Neural-network predictions for known or invented materials:

We ran ML-r2SCAN on the interface between PdSn₃ and 3C-SiC (100) and found that its specific interface energy γi is 1.46 J m-2. We ran ML-r2SCAN+rVV10 on monolayer WSe₂/Pt (110) and found that its unrelaxed interfacial cleavage energy is 1.38 J m-2. We ran ML-r2SCAN with HSE06 band edges on a substitutional calcium impurity at the praseodymium site (Ca_Pr) in Pr1 S3 Sm1 in No. 148 (remark: further charges may be stable; 4f levels left out) and found that its (0/-) defect level above the top of the valence band is 0.37 eV. When F2 Ni1 in No. 136 is calculated with ML-PBEsol+U, the static dielectric constant ε0 is 5.27.